Properties predicted by machine learning for known or invented materials (not first-principles results)

Task: estimate the ML-r2SCAN+rVV10 result for the InGe4Sb3Te8 (11-20) surface (P63/mmc, #194).
Answer: work function 4.52 eV

Q: What does ML-DFT-r2SCAN give for the (101) surface of PrMn2B2 (Fddd)?
A: The work function is 3.12 eV.